Estimates, from a fitted model

# ML-estimated lattice constant a [ångströms]; ML-estimated volume modulus [GPa]; ML-estimated Debye temperature [kelvins]; ML-estimated polycrystalline shear modulus [GPa]
I4/mmm HoSi2Pt2, 4.15 171 250 46
strontium samarium molybdenum oxide (Sr<sub>2</sub>SmMoO<sub>6</sub>) (No. 139), 5.89 131 420 57
PrNiAsO (No. 129), 4.05 99 280 41
rubidium platinum antimonide (RbPtSb<sub>2</sub>) (No. 164), 6.4 34.5 160 15
CaGeIr (No. 194), 4.93 100 250 41
Ag<sub>2</sub>CdNi<sub>2</sub> intermetallic (No. 127), 4.00 117 260 40
CaZn<sub>6</sub>GeO<sub>12</sub> (No. 142), 10.1 129 420 42
cobalt nickel tin sulfide (Co<sub>0.23</sub>Ni<sub>2.77</sub>Sn<sub>2</sub>S<sub>2</sub>) (No. 166), 6.17 92 290 41
Nb<sub>2.55</sub>Ce<sub>0.45</sub>Au intermetallic (No. 223), 6.06 164 240 55
ZnGa<sub>4</sub>As<sub>4</sub>S (No. 160), 4.00 74 330 42
barium calcium cerium fluoride (BaCa<sub>2</sub>Ce<sub>3</sub>F<sub>3</sub>) (No. 146), 6.4 34.4 200 16
niobium cobalt thallium germanide (NbCoTlGe) (No. 216), 5.63 134 230 46
R-3c Sr3ZnNiO6, 9.8 126 410 59
cesium rubidium aluminum hydride (Cs<sub>9.95</sub>Rb<sub>0.05</sub>Al<sub>9</sub>H<sub>25</sub>) (No. 193), 8.7 12.7 200 8
Fm-3m NaH0.89F0.11, 5.92 24.2 490 19
lanthanum iron iodide (La<sub>5</sub>Fe<sub>3</sub>I) (No. 193), 9.4 36.9 170 15
cerium scandium sulfide (Ce<sub>8</sub>Sc<sub>2</sub>S<sub>15</sub>) (No. 110), 9.5 75 300 34
YSrAsF (No. 129), 4.28 63 300 36
As<sub>12</sub>Os<sub>4</sub>Pt (No. 204), 8.1 175 360 90
Ge<sub>3</sub>Pt<sub>7</sub> (No. 194), 5.91 208 220 46
cerium tin germanide (Ce<sub>2</sub>SnGe<sub>2</sub>) (No. 127), 7.4 69 240 37
Ho<sub>2</sub>P<sub>1.6</sub>As<sub>0.4</sub>Cl<sub>7</sub> (No. 227), 13.6 23.9 190 11
neodymium strontium iron oxide (Nd<sub>0.91</sub>Sr<sub>1.09</sub>FeO<sub>4</sub>) (No. 139), 4.05 139 440 67
potassium europium zirconium oxide (KEuZrO<sub>4</sub>) (No. 113), 5.30 103 400 51
vanadium copper germanide (VCuGe) (No. 186), 3.95 129 390 66
gold gallium germanide (Au<sub>5</sub>GaGe) (No. 123), 5.35 116 130 17
Eu<sub>2</sub>Ba<sub>3</sub>Cl<sub>2</sub>O<sub>5</sub> (No. 139), 4.19 63 260 31
Ia-3d Al4Ni3, 5.53 142 570 90
Ti<sub>0.92</sub>Mo<sub>0.08</sub> intermetallic (No. 194), 6.4 109 340 40
Y<sub>6</sub>MgAl<sub>7</sub>Fe<sub>2</sub>Si<sub>4</sub> (No. 127), 9.2 90 430 62
Sr<sub>3</sub>CrN<sub>3</sub>H (No. 176), 8.1 65 330 34
As<sub>2</sub>Rh<sub>4</sub>C (No. 189), 7.9 197 290 61